Estimated by a model fitted to DFT

According to ML-estimated HSE06, N interstitial migration in rutile SnO2 (charge state +5) has a migration barrier of 1.11 eV.
At the ML-estimated HSE06 level, Ru migration by the interstitial mechanism in Cu2O in Pn-3m (cuprite, charge +1) shows a migration barrier of 0.89 eV.
According to estimated r²SCAN, Ta migration by the vacancy mechanism in TiSi2 in Fddd (C54, on Si's site, paired with a vacancy of Si) has a migration barrier of 1.57 eV.
At the ML-estimated r²SCAN level, Ga interstitial migration in garnet Al5Y3O12 (charge state +1) shows a migration barrier of 0.77 eV.